Surrogate-model predictions:

ML-DFT-r2SCAN gives monoclinic BaFeGe2 (space group C2/m, No. 12) a ħω_p of 2.0 eV. ML-DFT-r2SCAN gives HfTa3Re2Si2Rh (space group Pnma) a ħω_p of 2.2 eV. ML-DFT-r2SCAN predicts that RuPt2Au2 (space group P-1) has a ħω_p of 4.1 eV. ML-DFT-r2SCAN gives tetragonal As6Ni4Re2Sr3 (space group I-4c2, No. 120) a ħω_p of 2.5 eV. ML-DFT-r2SCAN gives cubic BaCuGe (space group P213, No. 198) a ħω_p of 1.9 eV. ML-DFT-r2SCAN predicts that tetragonal AuMgV (space group P4/nmm, No. 129) has a ħω_p of 4.3 eV. ML-DFT-r2SCAN predicts that tetragonal AuLa2Sr (space group P4mm, No. 99) has a ħω_p of 2.8 eV. ML-DFT-r2SCAN predicts that monoclinic CoCuMg4 (space group P2/m, No. 10) has a ħω_p of 3.8 eV. ML-DFT-r2SCAN predicts that orthorhombic HoLaRu2Y4 (space group Pmm2, No. 25) has a ħω_p of 2.2 eV. ML-DFT-r2SCAN predicts that orthorhombic NbSr21Ti3Zn30 (space group Cmcm, No. 63) has a ħω_p of 1.7 eV. ML-DFT-r2SCAN gives rhombohedral Fe5In2Ti6 (space group R-3m, No. 166) a ħω_p of 2.5 eV. ML-DFT-r2SCAN gives Au4In3Sn3 (space group Cm) a ħω_p of 5.5 eV. ML-DFT-r2SCAN predicts that hexagonal Al3GaPd2Y3 (space group P-62m, No. 189) has a ħω_p of 3.4 eV. ML-DFT-r2SCAN predicts that rhombohedral CdCs2Sb6Zn7 (space group R-3, No. 148) has a ħω_p of 0.8 eV. ML-DFT-r2SCAN predicts that hexagonal Au3Ni2Sn3 (space group P-62m, No. 189) has a ħω_p of 5.0 eV. ML-DFT-r2SCAN gives BaAuAl (space group P4/nmm) a ħω_p of 3.9 eV. ML-DFT-r2SCAN gives tetragonal RuSn4Sr5 (space group P4/mmm, No. 123) a ħω_p of 4.6 eV. ML-DFT-r2SCAN gives tetragonal La2Pt2Sc (space group P4/mbm, No. 127) a ħω_p of 2.9 eV. ML-DFT-r2SCAN gives tetragonal GaTc2Ti3 (space group P4/mmm, No. 123) a ħω_p of 3.9 eV. ML-DFT-r2SCAN gives hexagonal Si3Ti8Zr16 (space group P63/mmc, No. 194) a ħω_p of 1.5 eV. ML-DFT-r2SCAN gives tetragonal Au4MgNb3 (space group P4/mmm, No. 123) a ħω_p of 5.7 eV. ML-DFT-r2SCAN predicts that tetragonal Pd6PtTi (space group P4/mmm, No. 123) has a ħω_p of 4.2 eV. ML-DFT-r2SCAN gives tetragonal GaNi6Pt (space group P4/mmm, No. 123) a ħω_p of 5.1 eV. ML-DFT-r2SCAN predicts that monoclinic Hf4N7Sc3Ta4 (space group C2/m, No. 12) has a Drude plasma frequency calculated with r2SCAN of 3.2 eV. ML-DFT-r2SCAN predicts that orthorhombic ordered Hf1.5Ti0.5Ag (space group Immm, No. 71) has a ħω_p of 2.7 eV. ML-DFT-r2SCAN gives Sc4GePTe2 (space group P2/m) a ħω_p of 3.3 eV. ML-DFT-r2SCAN predicts that monoclinic CIrLa8Pt2 (space group P2/m, No. 10) has a ħω_p of 2.1 eV. ML-DFT-r2SCAN predicts that orthorhombic Al4GeV3 (space group Pmm2, No. 25) has a ħω_p of 2.1 eV. ML-DFT-r2SCAN predicts that MgNiZn (space group Imma) has a ħω_p of 5.3 eV. ML-DFT-r2SCAN predicts that orthorhombic C3Ho2Mo4N3Tm2 (space group Cmmm, No. 65) has a ħω_p of 3.1 eV. ML-DFT-r2SCAN predicts that orthorhombic MoPt2Rh (space group Pmm2, No. 25) has a ħω_p of 5.5 eV. ML-DFT-r2SCAN predicts that hexagonal Al3Cu2PdZr3 (space group P-62m, No. 189) has a ħω_p of 2.6 eV.